Estimates for ideal, clean interfaces

P-3m1 Ni2In3(01-11) on P63/mmc LiO(10-12)
functional: ML-estimated r²SCAN+rVV10
remark: this method failed a lab check: work of separation
interface separation energy: 1.36 J m⁻²

P4/mmm MnPd(110) on Pnma GeSe(001)
functional: ML-estimated r²SCAN+rVV10
remark: this method failed a lab check: work of separation
interface separation energy: 1.53 J m⁻²

TiB(101) [Pnma] deposited on AuZn(111) [Pm-3m]
functional: ML-estimated r²SCAN+rVV10
interface separation energy: 3.47 J m⁻²

Pb(111) [Fm-3m] deposited on Nb2GaC(0001) [P6_3/mmc]
functional: ML-estimated r²SCAN+rVV10
interface separation energy: 2.66 J m⁻²

HoRh(110) [Pm-3m] deposited on Pt2Si3(0001) [P6_3/mmc]
functional: ML-estimated r²SCAN+rVV10
interface separation energy: 3.25 J m⁻²

Immm V3B4(110) on Pm-3m TiRe(111)
functional: ML-estimated r²SCAN+rVV10
interface separation energy: 5 J m⁻²

film of Sr(001) on BaF2(110)
functional: ML-estimated r²SCAN+rVV10
remark: this method failed a lab check: a work of adhesion's change between two substrates
work of interfacial separation per unit area: 0.65 J m⁻²

CoPt(101) [P4/mmm] deposited on IrO2(100) [P4_2/mnm]
functional: ML-estimated r²SCAN+rVV10
interface separation energy: 2.83 J m⁻²

VB(010) [Cmcm] deposited on CaS(100) [Fm-3m]
functional: ML-estimated r²SCAN+rVV10
remark: this method failed a lab check: work of separation
interface separation energy: 1.18 J m⁻²

HfH2(101) [I4/mmm] deposited on RhSi(111) [P2_13]
functional: ML-estimated r²SCAN+rVV10
interface separation energy: 3.18 J m⁻²

MoGe2(001) [Pnma] deposited on V2O5(001) [P2_1/m]
functional: ML-estimated r²SCAN+rVV10
remark: this method failed a lab check: work of separation
interface separation energy: 2.56 J m⁻²

NbSi2(10-10) [P6_222] deposited on YRh2(110) [Fd-3m]
functional: ML-estimated r²SCAN+rVV10
interface separation energy: 4.49 J m⁻²

R-3 CaSnO3(10-14) on P4/nmm WO3(001)
functional: ML-estimated r²SCAN+rVV10
interface separation energy: 0.76 J m⁻²

Cmcm KCuO2(010) on I-42d CdSiAs2(110)
functional: ML-estimated r²SCAN+rVV10
interface separation energy: 0.28 J m⁻²

Sr3P4(010) [Fdd2] deposited on PbBrF(001) [P4/nmm]
functional: ML-estimated r²SCAN+rVV10
interface separation energy: 0.42 J m⁻²

CaF2(111) [Fm-3m] deposited on YI3(0001) [R-3]
functional: ML-estimated r²SCAN+rVV10
interface separation energy: 0.21 J m⁻²

F-43m GaSb(100) on Pm-3m BaSnO3(110)
functional: ML-estimated r²SCAN+rVV10
interface separation energy: 1.17 J m⁻²

Ba2Nb5O9(001) [P4/mmm] deposited on TaB2(10-11) [P6/mmm]
functional: ML-estimated r²SCAN+rVV10
interface separation energy: 1.49 J m⁻²

CsICl2(01-12) [R-3m] deposited on KTaO3(110) [Pm-3m]
functional: ML-estimated r²SCAN+rVV10
interface separation energy: 0.46 J m⁻²

Cr(110) on MgB2(10−11) (aluminium diboride structure)
functional: ML-estimated r²SCAN+rVV10
remark: this method has passed no lab check, and failed one on pairs that react
work of interfacial separation per unit area: 4.04 J m⁻²

MoN(10-10) [P6_3mc] deposited on RbGeI3(110) [Pm-3m]
functional: ML-estimated r²SCAN+rVV10
remark: this method failed a lab check: work of separation
interface separation energy: 1.02 J m⁻²

film of Cu(001) on IrO2(100)
functional: ML-estimated r²SCAN+rVV10
remark: this method has passed no lab check, and failed one on pairs that react
work of interfacial separation per unit area: 2.64 J m⁻²

CaGa2As2(10-14) [R-3m] deposited on BaCu2S2(001) [Pnma]
functional: ML-estimated r²SCAN+rVV10
interface separation energy: 1.38 J m⁻²

Cmcm Nb2B3(010) on Fm-3m NaI(100)
functional: ML-estimated r²SCAN+rVV10
remark: this method failed a lab check: work of separation
interface separation energy: 0.69 J m⁻²